Compound  Symmetry  System  Theory  Remark  Result
a-Ge49Si5Te46 (at.%)  -  -  ML-r2SCAN+D3  a learned potential made the glass  predicted band gap excluding tail states 1.02 eV
Na2GeSb3Mo9Pd3  Cm  -  ML-r2SCAN, quasi-harmonic to first order  -  average linear CTE at 300 K (r2SCAN) 10.9 10⁻⁶/K
F-43m BAs(110) on Fm-3m BaSe(100)  -  -  ML-r2SCAN+rVV10 with HSE06 band edges  -  valence-band edge of BAs above that of BaSe 0.46 eV
a-Mg50P9N18H23 (at.%, ρ = 2.279 g/cm³)  -  -  ML-r²SCAN  a learned potential made the glass  static relative permittivity 11.8
Pb(111) on AlF3(11−20) (rhombohedral trifluoride structure)  -  -  ML-r2SCAN+rVV10 with HSE06 band edges  -  Schottky barrier Φn 1.10 eV
rhombohedral Al2O3(01-12)/tetragonal Sr4P2O(001) stack  -  -  ML-r2SCAN+rVV10 with HSE06 band edges  -  valence-band edge of Al2O3 above that of Sr4P2O -3.52 eV
Ba2AgScO4  P4/mmm  -  ML-r2SCAN+rVV10  -  formation enthalpy -2.76 eV atom⁻¹
Sr3Fe2O8  P2_1  temp. 300 K  ML-r²SCAN  -  isotopically pure κph 1.40 W/m·K
Sc2RuPd  P4/mmm  -  ML-r²SCAN  -  G-modulus 60 GPa
Re3B on a H-terminated diamond(111) substrate  -  -  ML-r2SCAN with HSE06 band edges  this method failed a lab check  Schottky barrier Φn 4.77 eV
RbScF4  Pnma  (001) surface, from the bulk band edges  ML-r²SCAN  -  ionisation energy 8.11 eV
amorphous Sb19Ga11Ge9S61  -  -  an ML model of a learned potential  -  mass density (ρ) 3.57 g/cm³
Te4H6N2O6  P4_2  -  ML-r2SCAN+rVV10  -  hole effective mass mh* 2.01 m₀
Mg2Ru13 (02-3)  P-1  -  ML-r²SCAN  -  work function φ 4.66 eV
CaNiSb  Pmc2_1  neutral V_Ca center, Ca-rich limit  ML-r²SCAN  -  energy of formation 2.80 eV
CoPd4Mg (010)  Cmmm  -  ML-r²SCAN  -  work function φ 4.61 eV
Ir2Pd3Pt3WSe  Cmcm  -  ML-r²SCAN  -  bare plasma frequency ωpl 3.50 eV
Ta5Mo4Pt  P4/mmm  -  ML-r²SCAN  -  formation enthalpy -0.27 eV atom⁻¹
2L-Zr2PS2  -  -  ML-r2SCAN+rVV10  this method failed a lab check  interlayer separation energy 0.327 J/m2
Cr4H32C14N2O17  Cm  -  ML-r2SCAN+rVV10  -  hole effective mass mh* 33 m₀
a-Si0.46Y0.3Ta0.24O1.31N0.44  -  -  ML-r²SCAN  a learned potential made the glass  predicted bandgap energy with band tails included 3.02 eV
InP/In0.625Ga0.375As0.4375P0.5625 on In0.875Al0.125As(001)  -  -  ML-HSE06 + SOC  this method failed a lab check  valence-band edge of InP above that of In0.625Ga0.375As0.4375P0.5625 -0.27 eV
Ti4Cd2O  Fd-3m  neutral V_O center, O-rich limit  ML-r²SCAN  -  energy of formation 6.20 eV
LaInTe2  R3m  interstitial tellurium (Te_i) diffusion, path: the easiest  ML-HSE06 on a learned potential's paths  -  Em 0.60 eV